Machine-learning estimates, not calculations

formula  case  method  remark  result
m-HfO2  extra, interstitial Fe atom beside a vacant Hf site  estimated HSE06  shallow levels aren't counted  transition level for -1/-2 relative to the VBM 2.46 eV
wurtzite AlN  Sn in place of one Al atom beside a C_Al substitution  estimated HSE06  shallow levels aren't counted  transition level above valence band (-3/-4) 5.23 eV